Predictions of a model fitted to DFT for possibly hypothetical materials (not first-principles results)

cubic LaZn (111) on an orthorhombic Na2PtO2 (001) substrate | ML-r2SCAN+rVV10 with HSE06 band edges (remark: this method failed a lab check) | electron injection barrier 0.79 eV
Pnma PtSi(100) on P-3m1 SrZn2As2(0001) | ML-r2SCAN+rVV10 with HSE06 band edges (remark: this method failed a lab check) | electron injection barrier 0.72 eV
orthorhombic AuSn4 (010) on a cubic AgCl (110) substrate | ML-r2SCAN+rVV10 with HSE06 band edges (remark: this method failed a lab check) | electron injection barrier 0.98 eV
C15 YNi2 (100) on a tetragonal ZnGa2S4 (100) substrate | ML-r2SCAN+rVV10 with HSE06 band edges (remark: this method failed a lab check) | electron injection barrier 1.10 eV
hexagonal TaB2 (10-11) on a tetragonal InGaP2 (100) [zincblende (110)] substrate | ML-r2SCAN+rVV10 with HSE06 band edges (remark: this method failed a lab check) | electron injection barrier 0.65 eV
trigonal IrGe4 (0001) on a trigonal SrZn2As2 (0001) substrate | ML-r2SCAN+rVV10 with HSE06 band edges (remark: this method failed a lab check) | electron injection barrier 0.65 eV
γ′-Cu3Al (100) on a cubic C (110) substrate | ML-r2SCAN+rVV10 with HSE06 band edges (remark: this method failed a lab check) | electron injection barrier 4.26 eV
anti-ThCr2Si2-type Gd2BiO2 (103) on a trigonal CaSb2O6 (10-12) substrate, fit 3 | ML-r2SCAN+rVV10 with HSE06 band edges (remark: this method failed a lab check; 4f levels left out) | electron injection barrier 0.51 eV
Im-3m Nb(110) on F-43m InP(110) | ML-r2SCAN+rVV10 with HSE06 band edges (remark: this method failed a lab check) | electron injection barrier 0.25 eV
orthorhombic PdGe (111) on a monoclinic Al2O3 (100) substrate | ML-r2SCAN+rVV10 with HSE06 band edges (remark: this method failed a lab check) | electron injection barrier 2.75 eV
orthorhombic SrSn (001) on a trigonal Hf2N2S (01-11) substrate | ML-r2SCAN+rVV10 with HSE06 band edges (remark: this method failed a lab check) | electron injection barrier 0.16 eV
Pmmn Ag3Sn(100) on P42/mnm ZnF2(110) | ML-r2SCAN+rVV10 with HSE06 band edges (remark: this method failed a lab check) | electron injection barrier 1.19 eV